Machine-learning estimates, not calculations

compound & method & remark & work of separation [J/m²] \\
\hline
fcc Rh(111)/orthorhombic Ca$_{3}$GeO(121) interface & ML-r2SCAN+rVV10 & this method failed a lab check: work of separation & 1.88 \\
Fm-3m Rh(111) on P212121 ZnO2H2(010) & ML-r2SCAN+rVV10 & this method failed a lab check: work of separation & 1.57 \\
TaN(11$\bar{2}$0) (P$\bar{6}$m2)/orthorhombic ZrSi(001) interface & ML-r2SCAN+rVV10 & - & 4.26 \\
Pm-3m NiAl(111) on P21/c BaO2H2(001) & ML-r2SCAN+rVV10 & this method failed a lab check: work of separation & 1.49 \\
monoclinic ZnWO$_{4}$(010)/rock-salt NaH(100) interface & ML-r2SCAN+rVV10 & - & 0.82 \\
I4/mmm SrGa4(101) on I41/amd Sn(100) & ML-r2SCAN+rVV10 & - & 1.15 \\
bcc Cr(110)/hexagonal Cr$_{2}$AlC(10$\bar{1}$0) interface & ML-r2SCAN+rVV10 & - & 4.01 \\
Pnnm CuSe2(101) on P-3m1 HfS2(0001) & ML-r2SCAN+rVV10 & this method failed a lab check: work of separation & 0.25 \\
rhombohedral NaInSe$_{2}$(10$\bar{1}$4)/orthorhombic SrHfO$_{3}$(001) interface & ML-r2SCAN+rVV10 & - & 0.74 \\
F-43m CdTe(110) on Pnma Sb2Se3(100) & ML-r2SCAN+rVV10 & - & 0.21 \\
tetragonal Ni$_{3}$P(101)/rhombohedral CaCO$_{3}$(0001) interface & ML-r2SCAN+rVV10 & this method failed a lab check: work of separation & 0.75 \\
CoAl(110) on Sr-ended SrMoO3(001) (cubic perovskite structure) & ML-r2SCAN+rVV10 & this method has passed no lab check, and failed one on pairs that react & 1.28 \\
cubic Co$_{2}$MnSi(211)/cubic Si(100) interface & ML-r2SCAN+rVV10 & this method failed a lab check: work of separation & 3.59 \\
orthorhombic GeAsSe(001)/rhombohedral CdCN$_{2}$(01$\bar{1}$2) interface & ML-r2SCAN+rVV10 & - & 0.3 \\
hexagonal GaN(11$\bar{2}$0)/HfO$_{2}$(011) (Pbca) interface & ML-r2SCAN+rVV10 & - & 1.53 \\
hexagonal NiSb(0001)/hexagonal Tc(0001) interface & ML-r2SCAN+rVV10 & - & 3.6 \\